According to ML-HSE06 + SOC, the junction between GeSn (12.5% Sn) and ZnSSe (81.25% Se), strained to GaAs (001) has an estimated band gap Eg of Ge0.875Sn0.125 of 0.32 eV.
According to ML-r2SCAN+U, Ta2MoO6 (P4_2/mnm, no. 136) has a conduction-band effective mass parallel to the ab plane of 1.2 m0.